Surrogate-model predictions for known or invented materials (not simulated directly).

ML-r2SCAN run on cubic BeB3N4 (P-43m, #215) finished: free-carrier plasma frequency = 4.18 eV
ML-r2SCAN run on hexagonal Pa2AlNi9MoP2 (P-6m2, #187) finished: free-carrier plasma frequency = 2.17 eV
ML-r2SCAN run on LaSr2Co9 (R-3m) finished: free-carrier plasma frequency = 2.71 eV
ML-r2SCAN run on orthorhombic DyPd2Si (Cmcm, #63) finished: free-carrier plasma frequency = 3.84 eV
ML-r2SCAN run on La12Ir7Pd2RhAu2 (R3) finished: free-carrier plasma frequency = 2.64 eV
ML-r2SCAN run on cubic HfNbZn4 (F-43m, #216) finished: free-carrier plasma frequency = 3.29 eV
ML-r2SCAN run on tetragonal Mn3FeSi6Ni4Pd18 (P4/mmm, #123) finished: free-carrier plasma frequency = 3.15 eV
ML-r2SCAN run on CrSb4Cu3 (Pmmm) finished: free-carrier plasma frequency = 4.79 eV
ML-r2SCAN run on cubic ScVCuS (P-43m, #215) finished: free-carrier plasma frequency = 2.69 eV
ML-r²SCAN, from the Fermi surface run on tetragonal TaRh4Ga5 (P4/mmm, #123) finished: mean plasma frequency = 4.09 eV
ML-r2SCAN run on tetragonal Zr4CoIr (I422, #97) finished: free-carrier plasma frequency = 2.49 eV
ML-r2SCAN run on tetragonal La5Mg4Al4 (I4/m, #87) finished: free-carrier plasma frequency = 2.15 eV
ML-r2SCAN run on orthorhombic MnAu4Ga (Pnc2, #30) finished: free-carrier plasma frequency = 5.17 eV
ML-r2SCAN run on tetragonal Hf6NiRh (P4/mmm, #123) finished: free-carrier plasma frequency = 3.55 eV
ML-r2SCAN run on monoclinic LaGa4Si2PdAu2 (Cm, #8) finished: free-carrier plasma frequency = 4.45 eV
ML-r2SCAN run on NiPd4Au (Pmmm) finished: free-carrier plasma frequency = 5.34 eV
ML-r2SCAN run on CaHf3Pd4 (P63/mmc) finished: free-carrier plasma frequency = 3.43 eV
ML-r2SCAN run on triclinic Zn6FePt (P-1, #2) finished: free-carrier plasma frequency = 3.86 eV
ML-r2SCAN run on tetragonal MgAl2Zn27Cu9 (P4/mmm, #123) finished: free-carrier plasma frequency = 6.70 eV
ML-r2SCAN run on orthorhombic In2Cu3NiSn2 (Pmm2, #25) finished: free-carrier plasma frequency = 6.28 eV
ML-r2SCAN run on rhombohedral LaIr12B6 (R-3m, #166) finished: free-carrier plasma frequency = 3.04 eV
ML-r2SCAN run on orthorhombic Pt4Au5P (Amm2, #38) finished: free-carrier plasma frequency = 5.01 eV
ML-r2SCAN run on CaTaSe2 (R-3m) finished: r2SCAN plasma frequency = 3.47 eV
ML-r2SCAN run on tetragonal ZrTi2Zn3 (P4/mmm, #123) finished: free-carrier plasma frequency = 2.07 eV